| Crystal | Space group | Method | Remark | Result |
|---|---|---|---|---|
| RbSmMo2O8 | Pbcn | ML-r2SCAN | 4f levels left out | predicted band gap E_g 4.1 eV |
| Cu6ZnSn | #187 | ML-r2SCAN | - | predicted band gap E_g 0.0 eV |
| Li2VCl6 | #148 | ML-HSE06+D3 | - | predicted band gap E_g 2.2 eV |
| Y2AlSSeBr3Cl2 | #2 | ML-r2SCAN | - | heat of formation -2.0 eV/atom |